| Formula | Functional | Remark | Work of separation [J/m²] |
|---|---|---|---|
| P63/mmc BN(0001) on P63/mmc YCuO2(10-10) | ML-r²SCAN+rVV10 | this method failed a lab check | 0.4 |
| Co₂Si(101) [Pnma]/KErTe₂(101̄4) [R3̄m] stack | ML-r²SCAN+rVV10 | this method failed a lab check | 1.5 |
| AgAlSe₂(101) [I4̄2d]/Cu₃AsS₄(110) [Pmn2₁] stack | ML-r²SCAN+rVV10 | this method failed a lab check | 0.5 |
| InGaO₃(101̄2) [P6₃/mmc]/Hf₅Si₃(101̄0) [P6₃/mcm] stack | ML-r²SCAN+rVV10 | this method failed a lab check | 4.2 |
| CsF(110) [Fm3̄m]/Bi₂Se₃O₁₀(100) [C2/c] stack | ML-r²SCAN+rVV10 | this method failed a lab check | 0.4 |
| W₂C(101) [Pbcn]/GaAs(110) [F4̄3m] stack | ML-r²SCAN+rVV10 | this method failed a lab check | 2.6 |
| P4/nmm Ba2OTe(001) on Fm-3m PbSe(100), fit 2 | ML-r²SCAN+rVV10 | this method failed a lab check | 0.5 |
| HfS₂(0001) [P3̄m1]/RbLaO₂(101̄4) [R3̄m] stack, coincidence cell 2 | ML-r²SCAN+rVV10 | this method failed a lab check | 0.4 |
| ScTaO₄(010) [P2/c]/BaTiO₃(110) [P4mm] stack | ML-r²SCAN+rVV10 | this method failed a lab check | 1.4 |
| P63/mmc Ti2AlN(10-10) on Fm-3m Xe(110) | ML-r²SCAN+rVV10 | this method failed a lab check | 0.1 |
| Sr₃As₄(010) [Fdd2]/ZrIr₃(111) [Pm3̄m] stack | ML-r²SCAN+rVV10 | this method failed a lab check | 2.2 |
| AuZn(100) [Pm3̄m]/HfZrO₄(001) [P1̄] [baddeleyite (001)] stack | ML-r²SCAN+rVV10 | this method failed a lab check | 1.2 |